Surrogate-model predictions

estimated HSE06 run on 4H-SiC in P63mc, O at an interstitial site directly beside Sc substituting for Si finished: reaction energy gain for Sc_Si(0) + O_i(+1) → Sc_Si–O_i(+1) = 1.5 eV
estimated HSE06 run on alpha-quartz SiO2 in P3221, N in place of one O atom beside a Cd_Si substitution (remark: shallow levels aren't counted) finished: transition level for 0/-1 relative to the VBM = 2.63 eV
ML-HSE06 run on diamond cubic Si, single Cl interstitial in the first coordination shell of Co at an interstitial site (remark: shallow levels aren't counted) finished: ε(+1/0) − E_V = 0.67 eV
surrogate HSE06 run on hexagonal La2O3 in P-3m1, nearest-neighbor pair of substitutional Sn on the La sublattice and C in place of one La atom (remark: shallow levels aren't counted) finished: energy of the -2/-4 transition below the conduction band bottom = 1.2 eV
ML-estimated HSE06 run on m-HfO2, complex of Ag replacing a Hf atom and As substituting for Hf (remark: shallow levels aren't counted) finished: -4/-6 ionization level above the VBM = 5.43 eV
ML-predicted HSE06 run on alpha-Al2O3 in R-3c, nearest-neighbour pair of substitutional Ta on the Al site and interstitial Ni (remark: shallow levels aren't counted) finished: distance of the -1/-2 level below the conduction band = 0.81 eV
ML-HSE06 run on hexagonal GaN, O at a site normally held by N adjacent to substitutional W on the Ga site (remark: shallow levels aren't counted) finished: thermodynamic +2/+1 level above the valence band = 2.1 eV
ML-predicted HSE06 run on HfZrO4 in Pc, titanium in place of one hafnium atom beside a bromine atom occupying an oxygen site, an ordered alloy finished: Fermi-level-dependent binding energy at the host's own trapped hole's level = 0.52 eV
estimated HSE06 run on cubic Y2O3 in Ia-3, Ca on Y's site next to Li on Y's site (remark: shallow levels aren't counted) finished: 0/-1 level below the conduction band minimum = 4.59 eV
surrogate HSE06 run on 2H-WS2, first-neighbour pair formed by C at a site normally held by S and a single Hf atom replacing W finished: neutral complex dissociation energy = 0.51 eV
estimated HSE06 run on monoclinic ZrO2 in P21/c, Sn on Zr's site next to Ti on Zr's site finished: E_B (neutral) = 0.11 eV
ML-estimated HSE06 run on cubic diamond (C), nitrogen substituting for carbon next to an extra, interstitial copper atom finished: binding energy (positive if they attract) (N_C(+1) + Cu_i(+1) → N_C–Cu_i(+2)) = -1.05 eV